Surrogate-model predictions for real and hypothetical materials (not first-principles results)

With ML-r²SCAN, we obtain for an amorphous SiO₂/HfO₂ stack with an oxide layer whose cations are 50% niobium and 50% thallium at a combined areal density of 3.6×10¹⁴ cm⁻² (remark: a learned potential made the glass; this method failed a lab check; the HfO2 is largely crystalline) a threshold shift of -0.640 V. Calculations on the neutral point defect V_Al in ScAlGe₃MoO₉ (#62) (Al-rich chemical potentials) with ML-r²SCAN yield a defect formation energy of 8.38 eV. With ML-r²SCAN with HSE06 band edges, we obtain for Cu on B's site in chalcopyrite CuBTe2 (in the growth that favours it most) (remark: further charges may be stable) a formation energy with Fermi level in mid gap of -0.43 eV. With ML-r²SCAN, we obtain for LaPdCuGa (#160) a predicted band gap of 0.00 eV. With ML-r²SCAN+rVV10 with HSE06 band edges, we obtain for the Td-MoTe₂–1L-ZrSe₂ interface (remark: this method failed a lab check) an electron barrier of 0.24 eV. Calculations on In₃GaCo₂Ir₃Se₂S₁₀ (#125) with ML-r²SCAN+rVV10 yield a bulk modulus of 90 GPa. Calculations on amorphous Fe₈₁B₁₂C₇ alloy with ML-r²SCAN (remark: a learned potential made the glass) yield a density of 7.37 g/cm³. With ML-r²SCAN with HSE06's shift, we obtain for amorphous 90.7SnO₂·9.3Ga₂O₃ (remark: a learned potential made the glass; this method failed a lab check) a predicted Tauc gap of 2.25 eV. With ML-r²SCAN, we obtain for the (010) surface plane of AgCdAsTe₃ (#9) a surface energy of 0.26 J/m². With ML-r²SCANh, we obtain for Sr₂CdZnS₄ (#121) an energy of formation of -1.56 eV per atom. With ML-r²SCAN, we obtain for a single tantalum impurity atom in fcc platinum a heat of solution from its element of -3.84 eV. With ML-r²SCAN, we obtain for K₄Ca₃Hf₆MgO₁₈ (#2) an energy of formation of -3.29 eV per atom.